Estimates for ideal, clean interfaces

Task: estimate the surrogate r²SCAN+rVV10 result for the cubic LaPb3(100)/β-PbF2(111) interface (remark: this method failed a lab check: work of separation).
Answer: work of separation per unit area 0.93 J/m²

Task: estimate the surrogate r²SCAN+rVV10 result for Cmcm ZrGe2(021) on P42/mnm RuO2(100).
Answer: work of separation per unit area 2.46 J/m²

Q: What does surrogate r²SCAN+rVV10 give for P-6m2 WC(10-10) on P-6m2 ZrTe(10-11)?
A: The work of separation per unit area is 3.38 J/m².

Q: What does surrogate r²SCAN+rVV10 give for the Nb-ended aluminium diboride-structured NbB2(0001)–Ag(001) interface (remark: this method has passed no lab check, and failed one on pairs that react)?
A: The interface separation energy is 3.22 J/m².

Q: What does surrogate r²SCAN+rVV10 give for the orthorhombic Cr3C2(001)/hexagonal CuScO2(11-20) interface (remark: this method failed a lab check: work of separation)?
A: The work of separation per unit area is 1.96 J/m².

Q: What does surrogate r²SCAN+rVV10 give for Pbcn W2C(111) on Ibam Ba2ZnSb2(010) (remark: this method failed a lab check: work of separation)?
A: The work of separation per unit area is 1.67 J/m².

Q: What does surrogate r²SCAN+rVV10 give for the TaN-ended TaN(0001) (ε-TaN type)–Ni(001) interface (remark: this method has passed no lab check, and failed one on pairs that react)?
A: The interface separation energy is 3.06 J/m².

Task: estimate the surrogate r²SCAN+rVV10 result for the cubic FeCo(110)/hexagonal PtSn(10-11) interface.
Answer: work of separation per unit area 3.16 J/m²

Q: What does surrogate r²SCAN+rVV10 give for the NaCl-type HoS(100)/orthorhombic Ta3S2(010) interface?
A: The work of separation per unit area is 0.84 J/m².

Task: estimate the surrogate r²SCAN+rVV10 result for the fcc Pd(100)/FeB-type ZrGe(010) interface.
Answer: work of separation per unit area 4.01 J/m²

Q: What does surrogate r²SCAN+rVV10 give for the hexagonal BeO(11-20)/orthorhombic SrCaSi(001) interface?
A: The work of separation per unit area is 0.57 J/m².

Task: estimate the surrogate r²SCAN+rVV10 result for the cubic Ca(110)/orthorhombic SrNbO3(010) interface.
Answer: work of separation per unit area 1.8 J/m²

Q: What does surrogate r²SCAN+rVV10 give for the cubic Fe(110)/tetragonal K2PdCl4(111) interface (remark: this method failed a lab check: work of separation)?
A: The work of separation per unit area is 1.18 J/m².

Task: estimate the surrogate r²SCAN+rVV10 result for the tetragonal CoPt(100)/tetragonal ZnGeP2(110) interface (remark: this method failed a lab check: work of separation).
Answer: work of separation per unit area 2.94 J/m²

Q: What does surrogate r²SCAN+rVV10 give for the cubic ScPt(110)/tetragonal CdGeAs2(110) interface (remark: this method failed a lab check: work of separation)?
A: The work of separation per unit area is 1.91 J/m².

Task: estimate the surrogate r²SCAN+rVV10 result for the tetragonal SrHBr(001)/hexagonal BeO(10-10) interface.
Answer: work of separation per unit area 0.56 J/m²

Q: What does surrogate r²SCAN+rVV10 give for the rutile IrO2(110)/cubic YMg(110) interface?
A: The work of separation per unit area is 5.35 J/m².

Task: estimate the surrogate r²SCAN+rVV10 result for the half-Heusler LiAlSi(110)/tetragonal AlGaAs2(100) [zincblende (110)] interface.
Answer: work of separation per unit area 2.01 J/m²

Q: What does surrogate r²SCAN+rVV10 give for the tetragonal TiGa3(001)/cubic ScSe(100) interface?
A: The work of separation per unit area is 2.15 J/m².

Task: estimate the surrogate r²SCAN+rVV10 result for the orthorhombic Ag2SO4(011)/cubic PbS(110) interface.
Answer: work of separation per unit area 1.11 J/m²

Q: What does surrogate r²SCAN+rVV10 give for the cubic YPd3(100)/Pu2C3-type Y2C3(100) interface?
A: The work of separation per unit area is 2.83 J/m².

Q: What does surrogate r²SCAN+rVV10 give for the rhombohedral SnSb2Te4(0001)/cubic NaCl(110) interface?
A: The work of separation per unit area is 0.25 J/m².

Q: What does surrogate r²SCAN+rVV10 give for the monoclinic ZrTe3(001)/hexagonal CaIn2P2(10-10) interface (remark: this method failed a lab check: work of separation)?
A: The work of separation per unit area is 0.52 J/m².

Q: What does surrogate r²SCAN+rVV10 give for the cubic Laves phase YNi2(111)/orthorhombic Ni3B(010) interface?
A: The work of separation per unit area is 4.28 J/m².

Q: What does surrogate r²SCAN+rVV10 give for I4/mmm Pt2Si(100) on Pm-3m NiAl(110)?
A: The work of separation per unit area is 3.48 J/m².

Task: estimate the surrogate r²SCAN+rVV10 result for the WC-type ZrTe(11-20)/orthorhombic CuTe(001) interface.
Answer: work of separation per unit area 0.94 J/m²

Q: What does surrogate r²SCAN+rVV10 give for the cubic Yb(111)/hexagonal Mg(0001) interface?
A: The work of separation per unit area is 1.44 J/m².

Q: What does surrogate r²SCAN+rVV10 give for the hexagonal Ti(0001)/cubic YIr2(110) interface?
A: The work of separation per unit area is 5.3 J/m².

Q: What does surrogate r²SCAN+rVV10 give for the monoclinic TaAs2(20-1)/rutile IrO2(100) interface?
A: The work of separation per unit area is 2.5 J/m².

Q: What does surrogate r²SCAN+rVV10 give for Pt3Sn(111) on Li2O(110) (antifluorite structure) (remark: this method failed a lab check: a work of adhesion's change between two substrates)?
A: The interface separation energy is 1.17 J/m².

Task: estimate the surrogate r²SCAN+rVV10 result for the trigonal TiTe2(0001)/tetragonal Hf3Ge2(110) interface.
Answer: work of separation per unit area 1.6 J/m²

Q: What does surrogate r²SCAN+rVV10 give for the cubic YP(100)/orthorhombic ScSi(001) interface?
A: The work of separation per unit area is 1.13 J/m².